ML estimates for known or invented materials (not simulated directly):

Q: What does ML-r2SCAN meta-GGA give for the β-Ga2O3 (001)/VP interface?
A: The areal energy density of the interface is 1.3 J m-2.

Q: What does ML-r2SCAN meta-GGA give for CdGa2Se3 in C2/m?
A: The isotope-pure κph at T = 300 K, averaged over directions (BTE, r2SCAN) is 4 W/(m K).

Q: What does ML-r2SCAN meta-GGA give for Sc4Zr5 in P6/mmm?
A: The shear elastic modulus is 43 GPa.

Task: estimate the ML-r²SCAN+rVV10 result for amorphous Si/P-doped TiO2 (15 cation % Si and 3 cation % P) (remark: a learned potential made the glass).
Answer: ρ 3.6 g/cc

Q: What does ML-r2SCAN meta-GGA give for Ba7SrW16O56 in I4/m?
A: The shear elastic modulus is 22 GPa.

Q: What does ML-r2SCAN meta-GGA give for La2Au3Ga in Pmm2?
A: The Drude plasma frequency is 3.9 eV.

Task: estimate the ML-r2SCAN meta-GGA result for Co2TaIn in Fm-3m (remark: without LO-TO splitting).
Answer: highest-frequency Γ mode without LO–TO splitting 222 cm⁻¹

Task: estimate the ML-r²SCAN+rVV10 result for bilayer CaZrBr6 (remark: this method failed a lab check).
Answer: energy per unit area required to separate the layers 0.20 J m-2